Estimates for ideal, clean interfaces

compound & method & remark & work of separation [J/m²] \\
\hline
SrHg (110) deposited on trigonal Si$_3$N$_4$ (10$\bar{1}$0) & ML-predicted r²SCAN+rVV10 & this method failed a lab check: work of separation & 2.3 \\
Y$_2$SiO$_5$ (001)–In (101) interface & ML-predicted r²SCAN+rVV10 & this method failed a lab check: a work of adhesion's change between two substrates & 0.8 \\
Ga$_2$Se$_3$ (010) deposited on PtO$_2$ (010) & ML-predicted r²SCAN+rVV10 & - & 1.3 \\
LaRu$_2$ (110) deposited on AlGaAs$_2$ (100) [zincblende (110)] & ML-predicted r²SCAN+rVV10 & this method failed a lab check: work of separation & 2.4 \\
Rh$_2$P (111) deposited on HfSi (001) & ML-predicted r²SCAN+rVV10 & - & 3.9 \\
LiGaO$_2$ (100)–Rh (111) interface & ML-predicted r²SCAN+rVV10 & this method failed a lab check: a work of adhesion's change between two substrates & 2.1 \\
Ge$_3$N$_4$ (10$\bar{1}$0) deposited on NaHF$_2$ (01$\bar{1}$2) & ML-predicted r²SCAN+rVV10 & - & 1 \\
Co$_2$Si (100) deposited on MgAg (100) & ML-predicted r²SCAN+rVV10 & - & 3 \\